According to ML-r²SCAN, a crystalline Ti3TaN4 gate on a-Al2O3, with 7 O/nm² at the interface (remark: a learned potential made the glass) has a unrelaxed work of separation of 4.07 J/m².
At the ML-r²SCAN level, a TiMoRuTe(001) slab (space group P4/nmm) shows a surface energy of 0.36 J/m2.
According to ML-r²SCAN+rVV10, ML BiOCl/Pt (100) has a unrelaxed work of separation of 0.65 J/m².
According to ML-r²SCAN, Mg10P2Pt3O13 (space group Pnma) has an electronic permittivity by r2SCAN of 4.59.
According to ML-r²SCAN with HSE06's shift, non-crystalline Sn–Si–S (15 at.% Sn, 6 at.% Si and 79 at.% S) (remark: a learned potential made the glass; this method failed a lab check) has an estimated Tauc gap of 1.61 eV.
According to ML-r²SCAN, non-crystalline Si-Ti-Ta-O-N (cation ratio Si:Ti:Ta = 89:6:5, N/(N+O) = 0.08) (remark: a learned potential made the glass) has a formation energy of -2.75 eV/atom.
At the ML-r²SCAN+rVV10 level, non-crystalline Si-K-O-N (cation ratio Si:K = 78:22, N/(N+O) = 0.25) (remark: a learned potential made the glass) shows a Young's modulus of 69 GPa.
At the ML-r²SCAN level, the (001) surface of Ba2NbF8 (space group Pnma) (from the bulk band edges) shows an ionization potential of 3.83 eV.
According to ML-PBEsol, Li2CuSbS4 (space group I-42m) has a formation energy of -0.62 eV/atom.
At the ML-r²SCAN level, ThZrRu2 (space group Fm-3m) shows a bulk modulus of 157 GPa.
According to ML-HSE06 + spin-orbit coupling, Si0.90625Ge0.09375/Si0.75Ge0.25 on Si(110) (remark: this method failed a lab check) has a hole barrier from the first layer into the second of -0.17 eV.
According to ML-r²SCAN, non-crystalline Ta0.54Al0.46Ox (remark: a learned potential made the glass) has a static dielectric constant of 12.7.
At the ML-r²SCAN level, a Be3Sc gate on a-ZrO2 (remark: a learned potential made the glass; this method failed a lab check) shows an effective work function of 3.64 eV.
According to ML-r²SCAN, GeAtF (space group Pna2_1) has an electronic permittivity by r2SCAN of 5.11.
At the ML-r²SCAN level, the (01-12) surface of YMgNi2Sn2 (space group P-3m1) shows a surface energy of 1.16 J/m2.
At the ML-r²SCAN with HSE06's shift level, amorphous B40Zn31Si29 oxide (remark: a learned potential made the glass; this method failed a lab check) shows an estimated Tauc gap of 4.97 eV.
At the ML-r²SCAN level, an YZn3Al2(10-1) slab (space group Cmmm) shows a work function of 3.96 eV.
At the ML-r²SCAN level, B3C3N2 (space group P-4m2) shows a mean linear thermal expansion at 300 K of 2.4 ppm/K.
At the ML-HSE06 level, P_Si in SrCaSi (space group Pnma) (remark: further charges may be stable) shows a transition level above valence band (+1/0) of 0.85 eV.
According to ML-HSE06+D3, InB31W32 (space group Imm2) has an estimated band gap of 0.00 eV.
According to ML-r²SCAN, TiSn3Os2O12 (space group P21/m) has a shear modulus of 104 GPa.
According to ML-HSE06 + spin-orbit coupling, a Hg0.0625Mg0.9375S0.875Se0.125/MgS heterostructure grown on Ge(110) (remark: this method failed a lab check) has an electron barrier from the first layer into the second of 0.49 eV.
At the ML-r²SCAN+rVV10 level, PbF2 (space group R-3m) (at 300 K) shows an isotopically pure lattice thermal conductivity of 1.64 W/(m K).
At the ML model of the study of adsorption in HSE06 (starting from r²SCAN+rVV10's structures) level, a CoGe(110) slab (space group Pm-3m) shows an adsorption energy of O by HSE06 of 0.72 eV.